Properties predicted by machine learning for possibly hypothetical materials:

crystal; method; remark; electron barrier [eV]
SiGe (110) contacted by scandium arsenide; ML-r2SCAN with HSE06 band edges; this method failed a lab check; 0.63
gallium nitride (0001̄) contacted by gadolinium diboride; ML-r2SCAN with HSE06 band edges; "this method failed a lab check; 4f levels left out"; -0.10
Nb2Se3 on AlGaN2(0001); ML-r2SCAN with HSE06 band edges; this method failed a lab check; 0.93
TaIr on F-terminated diamond(111); ML-r2SCAN with HSE06 band edges; this method failed a lab check; 0.66
zinc oxide (0001) contacted by VNi₂; ML-r2SCAN with HSE06 band edges; this method failed a lab check; -0.75
O-terminated diamond (110) contacted by sodium; ML-r2SCAN with HSE06 band edges; this method failed a lab check; 3.58
c-BN (110) contacted by Nb₃Pb; ML-r2SCAN with HSE06 band edges; this method failed a lab check; 3.03
ZrIr2 on β-Ga2O3(100); ML-r2SCAN with HSE06 band edges; this method failed a lab check; 0.28
zinc selenide (110) contacted by LaRu₂; ML-r2SCAN with HSE06 band edges; this method failed a lab check; 0.47
In₂AsP (001) contacted by YPb₃; ML-r2SCAN with HSE06 band edges; this method failed a lab check; -0.34
SiGe (110) contacted by ScGa₃; ML-r2SCAN with HSE06 band edges; this method failed a lab check; 0.60
NbAu2 on AlAs(001); ML-r2SCAN with HSE06 band edges; this method failed a lab check; 0.96
BePd on GaSb(001); ML-r2SCAN with HSE06 band edges; this method failed a lab check; 0.37
Zr3Au on Si(111), with segregated S; ML-r2SCAN with HSE06 band edges; this method failed a lab check; 0.35
TiFe on 4H-SiC(0001); ML-r2SCAN with HSE06 band edges; this method failed a lab check; 1.13
Hf3Rh5 on c-BN(110); ML-r2SCAN with HSE06 band edges; this method failed a lab check; 2.85
YCu5 on Si(110), with segregated Au; ML-r2SCAN with HSE06 band edges; this method failed a lab check; 0.47
InGaP₂ (001) contacted by Sc₃CoC₄; ML-r2SCAN with HSE06 band edges; this method failed a lab check; 0.58
β-Ga₂O₃ (010) contacted by rhodium dioxide; ML-r2SCAN with HSE06 band edges; this method failed a lab check; 1.66
germanium (001) contacted by Ti₃Ga; ML-r2SCAN with HSE06 band edges; this method failed a lab check; 0.47
zinc sulfide (001) contacted by PdSn₃; ML-r2SCAN with HSE06 band edges; this method failed a lab check; 1.48
aluminum nitride (0001) contacted by erbium arsenide; ML-r2SCAN with HSE06 band edges; "this method failed a lab check; 4f levels left out"; 2.53
aluminum nitride (101̄0) contacted by Ag₃Sn; ML-r2SCAN with HSE06 band edges; this method failed a lab check; 2.87
Ga₂AsSb (001) contacted by vanadium digermanide; ML-r2SCAN with HSE06 band edges; this method failed a lab check; 0.14